# Approximate values from a learned model for known or invented materials (not first-principles results)

ML-DFT (r2SCAN) predicts that monoclinic Ti3GaCN (space group P2_1) has a plasma energy ħω_p of 2.6 eV. ML-DFT (r2SCAN) gives orthorhombic YCuLa4 (space group Pbam) a plasma energy ħω_p of 2.2 eV. ML-r2SCAN+rVV10, from the Fermi surface gives rhombohedral Sr6Ga3RhAu3 (space group R3m) a mean free-carrier plasma frequency ωpl of 2.6 eV. ML-r2SCAN+rVV10 gives rhombohedral PdGeTe3 (space group R-3m) a plasma energy ħω_p of 4.0 eV. ML-DFT (r2SCAN) gives orthorhombic Mn3V13Co3Ni21 (space group Pnma) a plasma energy ħω_p of 1.9 eV. ML-DFT (r2SCAN) gives trigonal Sc3ZrC2Te2 (space group P3m1) a plasma energy ħω_p of 3.0 eV. ML-DFT (r2SCAN) gives rhombohedral LiY2Ga12Rh (space group R-3m) a plasma energy ħω_p of 4.4 eV. ML-r2SCAN+rVV10 gives orthorhombic SnSrCuSe3 (space group Cmcm) a plasma energy ħω_p of 2.1 eV. ML-DFT (r2SCAN) predicts that tetragonal Ti8AlTa4 (space group I4/m) has a plasma energy ħω_p of 2.6 eV. ML-DFT (r2SCAN) gives hexagonal CaHfAu2Ge2 (space group P-6m2) a plasma energy ħω_p of 1.8 eV. ML-DFT (r2SCAN) predicts that tetragonal Y5Ga2Si (space group I4/mcm) has a plasma energy ħω_p of 1.8 eV. ML-DFT (r2SCAN) predicts that orthorhombic Rb5As2Te (space group Pnma) has a plasma energy ħω_p of 0.6 eV.